Calculated results with some random noise added

Task: estimate the approximate HSE06 result for the C_O–C_O center in ferroelectric orthorhombic HfO2 (remark: C_O–C_O(+4) may not be converged; a level of C_O–C_O may be missing).
Answer: binding energy (positive if they attract) (C_O(+2) + C_O(+2) → C_O–C_O(+4)) 4.39 eV

Q: What does approximate HSE06 give for the V_O–Ti_Zr center in monoclinic ZrO2?
A: The binding energy (positive if they attract) (Ti_Zr(+1) + v_O(+2) → Ti_Zr–v_O(+3)) is 0.18 eV.

Q: What does approximate HSE06 give for the B_Ga–As_N center in hexagonal GaN?
A: The binding energy (positive if they attract) (between neutral defects) is 1.28 eV.

Task: estimate the approximate HSE06 result for In on Si's site next to interstitial Ni in diamond cubic Si (space group Fd-3m).
Answer: binding energy (positive if they attract) (In_Si(-1) + Ni_i(0) → In_Si–Ni_i(-1)) 0.18 eV

Task: estimate the approximate HSE06 result for O on N's site next to a vacancy of N in wurtzite AlN (space group P63mc).
Answer: binding energy (positive if they attract) (Fermi level at the conduction band's bottom) 1.12 eV

Q: What does approximate HSE06 give for As on C's site next to interstitial C in C (space group Fd-3m)?
A: The binding energy (positive if they attract) (As_C(+1) + C_i(-1) → As_C–C_i(0)) is 4.2 eV.

Q: What does approximate HSE06 give for the H_i–Si_Al center in rhombohedral AlLaO3?
A: The binding energy (positive if they attract) (Si_Al(+1) + H_i(-1) → Si_Al–H_i(0)) is -0.01 eV.

Q: What does approximate HSE06 give for the Si_Hf–Al_Hf center in ZrHfO4 (space group Pc) (atomically ordered alloy)?
A: The binding energy (positive if they attract) (Al_Hf(-1) + Si_Hf(0) → Al_Hf–Si_Hf(-1)) is 0.73 eV.

Q: What does approximate HSE06 give for Al on Si's site next to a vacancy of C in 4H-SiC (space group P63mc)?
A: The binding energy (positive if they attract) (Al_Si(-1) + v_C(-1) → Al_Si–v_C(-2)) is 0.04 eV.

Task: estimate the approximate HSE06 result for the H_i–Na_Ca center in CaF2 (space group Fm-3m).
Answer: binding energy (positive if they attract) (between neutral defects) 5.98 eV

Task: estimate the approximate HSE06 result for the H_i–Y_Al center in α-Al2O3 (space group R-3c).
Answer: binding energy (positive if they attract) (Fermi level at the valence band's top) -0.14 eV

Q: What does approximate HSE06 give for the S_O–C_Si center in α-quartz SiO2 (remark: C_Si–S_O can rearrange into a lower defect)?
A: The binding energy (positive if they attract) (C_Si(0) + S_O(0) → C_Si–S_O(0)) is 0.7 eV.

Q: What does approximate HSE06 give for the H_i–H_i center in zircon-type HfSiO4?
A: The binding energy (positive if they attract) (H_i(-1) + H_i(-1) → H_i–H_i(-2)) is 0.03 eV.

Task: estimate the approximate HSE06 result for the V_Se–V_Se center in 2H-WSe2.
Answer: binding energy (positive if they attract) (v_Se(0) + v_Se(0) → v_Se–v_Se(0)) 0.45 eV

Q: What does approximate HSE06 give for Al on Ga's site next to a vacancy of In in InGaZnO4 (space group P2/m) (an ordered alloy) (remark: the host may rearrange around Al_Ga–v_In(0); Al_Ga–v_In can rearrange into a lower defect; the host may rearrange around v_In(0))?
A: The binding energy (positive if they attract) (Al_Ga(0) + v_In(0) → Al_Ga–v_In(0)) is -0.11 eV.

Task: estimate the approximate HSE06 result for the N_S–C_S center in molybdenite (MoS2) (space group P63/mmc).
Answer: binding energy (positive if they attract) (Fermi level at the conduction band's bottom) -0.03 eV

Task: estimate the approximate HSE06 result for Ca on Ga's site next to interstitial Ga in β-Ga2O3 (space group C2/m).
Answer: binding energy (positive if they attract) (Fermi level at mid-gap) 1.48 eV

Task: estimate the approximate HSE06 result for N on O's site next to Zr on La's site in hexagonal La2O3 (space group P-3m1).
Answer: binding energy (positive if they attract) (N_O(-1) + Zr_La(-1) → N_O–Zr_La(-2)) 0.2 eV

Q: What does approximate HSE06 give for the V_Sb–Be_Ga center in GaSb-I (remark: v_Sb can rearrange into a lower defect)?
A: The binding energy (positive if they attract) (Be_Ga(-1) + v_Sb(+1) + 2 h⁺ → Be_Ga–v_Sb(+2)) is 0.64 eV.

Q: What does approximate HSE06 give for W on In's site next to interstitial O in bixbyite In2O3 (space group Ia-3)?
A: The binding energy (positive if they attract) (W_In(+3) + O_i(-2) → W_In–O_i(+1)) is 3.34 eV.

Q: What does approximate HSE06 give for the N_O–Cu_Zn center in wurtzite ZnO (space group P63mc)?
A: The binding energy (positive if they attract) (between neutral defects) is 0.3 eV.

Q: What does approximate HSE06 give for the Zr_Sc–Si_Sc center in C-type Sc2O3?
A: The binding energy (positive if they attract) (Si_Sc(-1) + Zr_Sc(-1) → Si_Sc–Zr_Sc(-2)) is 0.2 eV.

Q: What does approximate HSE06 give for F on O's site next to interstitial H in Si2N2O (space group Cmc21) (remark: the host may rearrange around F_O–H_i(0))?
A: The binding energy (positive if they attract) (F_O(+1) + H_i(-1) → F_O–H_i(0)) is 2.82 eV.

Q: What does approximate HSE06 give for the Sb_Sn–F_O center in rutile SnO2?
A: The binding energy (positive if they attract) (between neutral defects) is -0.51 eV.